Surrogate-model predictions

| crystal | theory | work of separation [J/m^2] |
|---|---|---|
| film of BaAu₂O₄(101) on MgV₂O₆(001) | ML-r2SCAN+rVV10 | 1.29 |